# Output of a DFT surrogate (not simulated directly)

Calculations on a hydrogen interstitial in lead titanium oxide Pb₅Ti₅O₁₄ (space group P1) with ML-r²SCAN with HSE06 band edges (remark: further charges may be stable) yield a (0/+) CTL above the VBM of 1.1 eV.